# Output of a DFT surrogate for materials that may not exist (not calculations)

| Compound | Space group | Method | Result |
|---|---|---|---|
| U2Co3In | P63/mmc | ML-DFT (r2SCAN) | plasma frequency 2.29 eV |
| Cu$_4$Te$_3$ | #12 | ML-DFT (r2SCAN) | plasma frequency 3.81 eV |
| RbSi$_2$Bi$_3$Pd$_{15}$C$_9$ | #71 | ML-r2SCAN, from the Fermi surface | mean plasma frequency 2.94 eV |
| TiMn$_2$Ga$_2$PdRh$_2$ | #119 | ML-DFT (r2SCAN) | plasma frequency 2.93 eV |
| TiScMn$_2$ | #123 | ML-DFT (r2SCAN) | plasma frequency 4.97 eV |
| MgZn$_4$Bi$_3$Pt$_2$ | #10 | ML-DFT (r2SCAN) | plasma frequency 4.30 eV |
| Sc$_2$PtIr | #123 | ML-DFT (r2SCAN) | plasma frequency 6.10 eV |
| Mn$_3$Sn | #225 | ML-DFT (r2SCAN) | plasma frequency 4.23 eV |